Estimates, from a fitted model

Columns: ML-estimated lattice parameter [Å]; ML-estimated Young's modulus [GPa]; ML-estimated room-temperature thermal conductivity [W/(m K)]; ML-estimated formation enthalpy [eV/at.]; ML-estimated θ_D [K]
Li3H7Ru (P4_2/mnm, #136) = 7.04 59 2.52 -0.35 498
Lu3Fe5O12 (Ia-3d) = 12.15 194 5.9 -2.55 490
NaTaN2 (R-3m) = 3.065 246 8.7 -1.08 457
Hf0.6Zr0.4Pt2 (Fd-3m, #227) = 6.79 222 10.3 -1.09 255
Fe0.75Co0.25Ge2 (I4/mcm) = 5.964 188 4.45 -0.09 415
Li3Ca3GaP4 (P6_3mc, #186) = 7.81 86 3.21 -1.04 434
Li2Ti3Cl8 (R3m, #160) = 6.89 37.2 1.43 -1.88 279
TlNi2O2 (I4/mmm, #139) = 3.680 70 14.1 -0.85 224
LuGaO3 (R-3c, #167) = 5.060 248 7.1 -3.09 475
La6FeP2 (P-62m, #189) = 9.88 66 1.14 -0.75 197
CsC (P-43n, #218) = 8.61 15.3 1.47 -0.02 123
Cu2MgSnTe4 (I-42m) = 6.213 47.7 2.39 -0.39 204
Ba3FeB3O9 (P6_3cm, #185) = 9.09 101 2.86 -2.90 388
Na2Mg2Ni3F12 (P2_13, #198) = 6.57 100 3.37 -2.90 494
BaHI0.92Br0.08 (P4/nmm) = 4.732 35.7 1.16 -1.49 178
Ba0.2Ca0.8MnSi (P4/nmm, #129) = 4.305 87 3.99 -0.45 348
La0.8188Ce0.0712Fe4Sb12.02 (Im-3, #204) = 9.48 141 1.81 -0.22 309
Tm1.3Mn0.7O3 (P6_3cm, #185) = 7.36 185 3.76 -3.33 419
LaCu1.175Ag0.075As2 (I4/mmm, #139) = 4.540 104 8.1 -0.85 287
HfCoSiAs (P4/nmm, #129) = 3.747 218 12.9 -0.76 398
Co2NCl (R-3m, #166) = 3.239 85 10.8 -0.34 292
Zn2ZrO4 (Fd-3m, #227) = 8.72 173 3.86 -2.65 484
Rb3AuS2 (P4_132, #213) = 8.70 19.5 0.88 -1.08 134
TlAlF6 (R-3, #148) = 5.200 65 3.52 -2.93 308
ScRu2Si2 (I4/mmm, #139) = 4.186 222 23.8 -0.85 414
Al2Co3O9Te (Pm-3m) = 5.386 224 4.52 -2.02 593
Rb2NaBiCl6 (Fm-3m) = 10.81 25.5 0.52 -1.73 180
LaCo2 (Fd-3m, #227) = 7.30 73 11.8 -0.11 214
Zr2Al4Ge5 (R3m) = 4.220 155 20.7 -0.45 388
Ho3FeAl24Cu8 (Pm-3m, #221) = 8.80 160 33.4 -0.30 461
SrRh2Si2 (I4/mmm, #139) = 4.111 172 32.9 -0.93 352
Zr0.94Ho0.06O1.91 (Fm-3m, #225) = 5.043 244 4.00 -3.82 565